ML-r²SCAN gives tetragonal La2GeMoO8 (I-4, tetragonal) an electronic permittivity of 4.28.
ML-r²SCAN gives MnNbO3 (P1) an estimated band gap of 0.44 eV.
ML-r2SCAN with HSE06 band edges predicts that a Mg dopant on a Tm site (MgTm) in rhombohedral RbTmO2 (R-3m, rhombohedral) (growth conditions most conducive to defect formation) (remark: further charges may be stable) has a formation energy with Fermi level in mid gap of 0.14 eV.
ML-HSE06 gives an Al dopant on a Mn site (AlMn) in monoclinic Mn2CdSe3 (Cc, monoclinic) (remark: further charges may be stable) a transition level above valence band (+1/0) of 2.29 eV.
ML-r2SCAN with hybrid band edges gives amorphous NbO on GaN (remark: a learned potential made the glass; this method failed a lab check) an electron barrier of 0.79 eV.
ML-r2SCAN+rVV10 with HSE06 band edges predicts that Sn(100)/β-gallia-type Ga2O3(010) has an electron barrier of 0.98 eV.
ML-r2SCAN+rVV10 predicts that tetragonal FrAl2TlIn2Se6 (P4bm, tetragonal) has a formation energy of -0.92 eV per atom.
ML-r²SCAN predicts that a tetragonal KPtIn6(112) slab (P4/mmm, tetragonal) has a work function of 3.84 eV.
ML-r²SCAN gives La in Ta at 450 K a free energy of segregation to grain boundaries of -1.36 eV.
ML-r²SCAN gives a Si3Ta electrode on a-ZrO2 (remark: a learned potential made the glass; this method failed a lab check) an effective work function of 3.95 eV.
ML-r2SCAN and r2SCAN+rVV10 gives monoclinic Rb2Hg5S2O4 (Cc, monoclinic) a static dielectric constant of 11.3.
ML-r2SCAN+rVV10 gives a-Al2O3–HfO2–Ta2O5 (31.9 mol% Al2O3, 58.2 mol% HfO2, 9.9 mol% Ta2O5) (remark: a learned potential made the glass) a formation energy of -3.41 eV/atom.
ML-r2SCAN with HSE06 band edges predicts that Gd3Si5 on BAs(110) (remark: this method failed a lab check; 4f levels left out) has an electron barrier of 1.52 eV.
ML-r2SCAN+rVV10 predicts that amorphous Hf52Zr34Si14 oxynitride with 36% N (remark: a learned potential made the glass) has a Young's modulus of 151 GPa.
ML-r²SCAN predicts that monoclinic FeMgO(PO4) (P2_1/c, monoclinic) has a static dielectric constant of 8.5.
ML-r²SCAN gives CaCdSnO3Te (P4/nmm) an estimated band gap of 0.12 eV.
ML-r2SCAN+rVV10 gives monoclinic K3HFI (P2_1/m, monoclinic) an electron effective mass of 0.77 electron masses.
ML-r2SCAN+rVV10 predicts that a pair of Ga_Zn and Zn_Ga antisite defects in triclinic AgZn3GaSe5 (P1, triclinic) (charge: 0) has an energy to exchange two nearby atoms of 0.16 eV.
ML-r2SCAN+rVV10 with HSE06 band edges predicts that a Sc monovacancy (VSc) in triclinic ScAsSe3S (P-1, triclinic) (remark: further charges may be stable) has a transition level above valence band (0/-1) of 0.80 eV.
ML-r2SCAN+rVV10 predicts that monoclinic LiPu2Cl6 (P2_1/c, monoclinic) has an estimated band gap of 0.00 eV.
ML-r2SCAN+rVV10 gives a monoclinic K3Mg2NpS6(001) slab (C2/m, monoclinic) an ionization energy of 2.25 eV.
ML-r2SCAN+rVV10 with HSE06 band edges predicts that a film of Li(100) on BaF2(110), lattice match 3 (remark: this method failed a lab check) has an electron barrier of 1.21 eV.
ML-r2SCAN on a learned potential's paths predicts that O migration by the vacancy mechanism in Sr2TiO4 (I4/mmm) (charge: -2, path: the easiest) has a migration barrier of 0.66 eV.
ML-r²SCAN predicts that a cubic BaCo2(111) slab (Fd-3m, cubic) has an adsorption energy of OH by r2SCAN of -1.72 eV.
ML-r²SCAN predicts that amorphous Al39Zr39H22 at 2.491 g/cm³ (remark: a learned potential made the glass) has a static dielectric constant of 16.5.
ML-r2SCAN on a learned potential's paths predicts that La migration by the vacancy mechanism in SrLa3In2 (Pmm2) (path: the easiest) has a migration barrier of 0.62 eV.
ML-HSE06 with spin–orbit coupling gives the interface of AlAs0.5625Sb0.4375 with AlAs0.875P0.125, coherently strained to (110)-oriented In0.375Al0.625As (remark: this method failed a lab check) a hole barrier from the first layer into the second of 0.50 eV.
ML-r2SCAN with HSE06's shift predicts that a-TiO2–La2O3–Ta2O5 (60.1 mol% TiO2, 21 mol% La2O3, 18.9 mol% Ta2O5) (remark: a learned potential made the glass; this method failed a lab check) has an estimated Tauc gap of 4.40 eV.
ML-r²SCAN gives ZrTi3C2S2 (P3m1) a shear modulus of 136 GPa.
ML-HSE06 with spin–orbit coupling gives the interface of In0.3125Ga0.6875As0.3125Sb0.6875 with AlSb, coherently strained to (001)-oriented AlSb (remark: this method failed a lab check) a hole barrier from the first layer into the second of 0.39 eV.
ML-HSE06 predicts that monoclinic Al5H6Sr3(SeO4)5 (P2_1, monoclinic) has an estimated band gap of 3.61 eV.
ML-r²SCAN predicts that amorphous Ga82Zn18 oxide (remark: a learned potential made the glass) has a static dielectric constant of 11.4.